Rough figures, taken from calculations and perturbed at random.

[approximate hybrid DFT (HSE06)] The 2D migration barrier in the (1 0 0) plane for Ge(i) migration in monoclinic ZrO2 (No. 14, neutral) is about 2.3 eV.
For the change in electron Schottky barrier height for the B-for-Si substitution at plane 3, site 1 (4-fold coordinated by Si) in a-Ti0.50Si0.50-on-Si contact sample 20, the approximate r²SCAN (Ansatz, unrelaxed) value is 0.61 eV.
Property: pairing energy (> 0 is attractive) for C(Si)^× + V(Si)^• → (C(Si)-V(Si))^•; system: the C–vacancy pair in diamond cubic Si; approximate hybrid DFT (HSE06) value: 0.4 eV.
Here the metastable (0/-) CTL above the VBM for a vacancy on the P sublattice in cubic InP (No. 216) is given by approximate DFT (r2SCAN) as 0.74 eV.
The approximate r²SCAN with HSE06 band edges value of the E_c − E_F at the interface for the V3Sn–diamond (001) interface (remark: this method failed its lab check) is about 3.8 eV.
For the ΔE_c (Y0.6Si0.4O1.7 relative to GaN) of amorphous Y0.6Si0.4O1.7/GaN (remark: a learned potential made the glass; this method failed a lab check: barrier for electrons), approximate r²SCAN with hybrid band edges yields about 2.50 eV.
System: the InP1−xSbx (x = 0.75)/InxAl1−xSb (x = 0.875) heterojunction, coherently strained to (001)-oriented In0.875Al0.125Sb (remark: a layer has next to no gap); functional: approximate HSE06 with spin–orbit coupling; conduction band lineup (In0.875Al0.125Sb measured from InP0.25Sb0.75): 0.45 eV.
At the approximate r²SCAN+rVV10 with HSE06 band edges level, the E_c − E_F at the interface for Fm-3m TiN(100) on Fd-3m ZnGa2O4(100) (remark: this method failed a lab check: a barrier's change between two metals on one substrate) is about 0.00 eV.
As for Cu migration by the interstitial mechanism in HfSiO4 (I41/amd, zircon-type, charge +1), the ΔE_m ([0 0 1] direction) with approximate DFT (r2SCAN) comes out at about 0.0 eV.
When I4/mmm SrGa4(112) on I4/mmm Sr2ZnN2(001) (remark: this method failed a lab check: a barrier's change between two metals on one substrate) is treated with approximate r²SCAN+rVV10 with HSE06 band edges, the E_F − E_v at the interface is 1.18 eV.
The value we adopt for the approximate DFT (r2SCAN) impurity energy at the interface relative to the Si interior of interstitial Cl at the Ge/Si(111) interface (impurity sheet density 1.95×10¹⁴ cm⁻²) (remark: another sort of site lies lower) is about -0.3 eV.
For the Ru(21-30) GB with O_i at site 2, we find the approximate DFT (r2SCAN) E_seg per defect to be -2.10 eV.
Next is Mg on Ga's site next to O on As's site in zinc-blende GaAs (F-43m), where approximate hybrid DFT (HSE06) puts the pairing energy (> 0 is attractive) for Mg(Ga)′ + O(As)^× → (Mg(Ga)-O(As))′ at about 0.97 eV.
For the three-dimensional diffusion barrier (upper limit) for Ca migration by the interstitial mechanism in La2O3 (P-3m1, hexagonal, charge +2), the approximate DFT (r2SCAN) value is about 2.85 eV.
If approximate DFT (r2SCAN) is used for P(i) migration in α-quartz SiO2 (No. 154, -1 charge state), the resulting ΔE_m ([0 0 1] direction) is 1.33 eV.
